Learned estimates of DFT results for real and hypothetical materials (not simulated directly)

ML-r2SCAN run on Te5S6 (space group C2/m), (001)-oriented surface finished: surface energy σ = 0.1 J/m²
ML-r2SCAN run on Si4Al (space group R-3m), (01-15)-oriented surface finished: surface energy σ = 1.1 J/m²
ML-r2SCAN run on Gd3Si21IrRu35 (space group P4/mmm), (201)-oriented surface finished: surface energy σ = 2.2 J/m²
ML-r2SCAN+rVV10 run on Ti3O (space group Pm-3n), (221)-oriented surface finished: surface energy σ = 2.4 J/m²
ML-r2SCAN+rVV10 run on Ag4CdGe2S7 (space group Cc), (110) surface finished: surface energy σ = 0.5 J/m²
ML-r2SCAN run on Na(PH3)Cl3 (space group P-1), (1-10)-oriented surface finished: surface energy σ = 0.1 J/m²
ML-r2SCAN run on SrScAlTiO6 (space group Cm), (111)-oriented surface finished: surface energy σ = 1.2 J/m²
ML-r2SCAN run on V8Ga2C3N3 (space group R-3m), (10-11)-oriented surface finished: surface energy σ = 2.1 J/m²
ML-r2SCAN run on RaTi2O5 (space group Pnma), (010)-oriented surface finished: surface energy σ = 0.8 J/m²
ML-r2SCAN run on Tm2AuIn8 (space group P4/mmm), (112)-oriented surface finished: surface energy σ = 0.6 J/m²
ML-r2SCAN run on Ba3Li2Fe4GeS12 (space group P-1), (-112) surface finished: surface energy σ = 0.4 J/m²
ML-r2SCAN+rVV10 run on SrBiS2F (space group P4/nmm), (001)-oriented surface finished: surface energy σ = 0.3 J/m²
ML-r2SCAN run on TiRe2Al (space group Fm-3m), (311)-oriented surface finished: surface energy σ = 2.1 J/m²
ML-r2SCAN run on Y2MnAgC (space group P4/mmm), (001)-oriented surface finished: surface energy σ = 1.5 J/m²
ML-r2SCAN+rVV10 run on Tl2ZrBr4Cl2 (space group C2/m), (10-1)-oriented surface finished: surface energy σ = 0.2 J/m²
ML-PBEsol run on Nb11ScSb24 (space group C2), (21-1)-oriented surface finished: surface energy σ = 1.1 J/m²